Learned estimates of DFT results for real and hypothetical materials (not first-principles results).

crystal & symmetry & method & wavenumber of the most intense infrared band [1/cm] \\
\hline
ZnCoP$_2$O$_7$ & P$\bar{1}$, no. 2 & ML-r²SCAN+U and HSE06 & 1055 \\
Ba$_2$S$_3$ & I4$_1$md, no. 109 & ML-r²SCAN+rVV10 and r²SCAN & 162 \\
Ba$_7$Hf$_4$O$_{19}$ & P$\bar{1}$, no. 2 & ML-r²SCAN and HSE06 & 296 \\
PbMnGeO$_5$ & Pbam, no. 55 & ML-r²SCAN+U and PBEsol+U & 496 \\
CsSrI$_3$ (cesium strontium iodide) & Pnma, no. 62 & ML-r²SCAN+rVV10 and r²SCAN & 129 \\
Sr$_2$NpGa$_2$P$_4$S$_{17}$ & P$\bar{3}$m1, no. 164 & ML-r²SCAN+rVV10 and r²SCAN & 569 \\
Cu$_2$MgSiS$_4$ & I$\bar{4}$2m, no. 121 & ML-r2SCAN meta-GGA & 482 \\
Mg4MnCoMoO9 & I-4m2 & ML-r²SCAN+U and HSE06 & 414 \\
Ag2TcF6 & P42/mnm & ML-r2SCAN meta-GGA & 521 \\
Hf$_2$S(PS$_4$)$_2$ & Cmce, no. 64 & ML-r2SCAN meta-GGA & 530 \\
Mn$_4$SiO$_{10}$ & P4$_2$/m, no. 84 & ML-r2SCAN meta-GGA & 537 \\
CaCl$_2$GaO$_3$Sb & Pnma & ML-r²SCAN+rVV10 and r²SCAN & 536 \\
EuGeF7 & P21 & ML-r²SCAN and HSE06 & 568 \\
ordered ZnTe$_{0.875}$Se$_{0.125}$ & F$\bar{4}$3m, no. 216 & ML-r²SCAN+rVV10 and r²SCAN & 180 \\
RbZn$_3$CuI$_3$Cl$_6$ & C2/m, no. 12 & ML-r²SCAN+rVV10 and r²SCAN & 266 \\
C12H12CuN2O7S & P-1 & ML-r²SCAN and HSE06 & 2634 \\
ZrPb$_2$W$_3$O$_{12}$ & R3m, no. 160 & ML-r²SCAN+U and HSE06 & 561 \\
CdInO2Cl & Pnma & ML-r2SCAN meta-GGA & 392 \\
SrNiF5 & P212121 & ML-r²SCAN+U and HSE06 & 546 \\
TlCuS4 & P212121 & ML-r²SCAN+rVV10 and r²SCAN & 276 \\
Sr$_3$ZnTa$_2$O$_9$ (strontium zinc tantalate) & P$\bar{3}$m1, no. 164 & ML-r2SCAN meta-GGA & 246 \\
Mg2SnMoO6 & C2/m & ML-r²SCAN+U and HSE06 & 450 \\
AgSnF5 & C2/c & ML-r2SCAN meta-GGA & 555 \\
Cs3Tl9Hg3Se2Cl14 & P21 & ML-r²SCAN+rVV10 and r²SCAN & 149 \\
CsMnAgPSe4 & R-3 & ML-PBEsol+U & 395 \\
Ba$_3$CaSb$_2$O$_9$ & P6$_3$/mmc, no. 194 & ML-r2SCAN meta-GGA & 568 \\
PdF4 & Fdd2 & ML-r2SCAN meta-GGA & 563 \\
PbMn$_2$O$_6$ & C2/m, no. 12 & ML-r²SCAN+rVV10 and r²SCAN & 481 \\
Ba3Gd3Sc3Mo2O16 & R-3c & ML-r2SCAN meta-GGA & 333 \\
Rb$_3$SiSe$_3$ & C2/m, no. 12 & ML-r²SCAN+rVV10 and r²SCAN & 430 \\
Cu$_2$PdF$_8$ & P2$_1$/c, no. 14 & ML-r²SCAN and HSE06 & 568 \\
Rb$_2$MgGeTe$_4$ & I$\bar{4}$2m, no. 121 & ML-r²SCAN+rVV10 and r²SCAN & 225 \\